# Approximate values from a learned model for known or invented materials

ML-r2SCAN+U+rVV10 predicts that FeNi<sub>6</sub>O<sub>7</sub> (P-1, triclinic) has an estimated VBM–CBM gap of 2.2 eV.